| crystal | symmetry | method | predicted E_gap [eV] |
|---|---|---|---|
| Pb2P2O7 | P1 | ML-r2SCAN+U | 4.06 |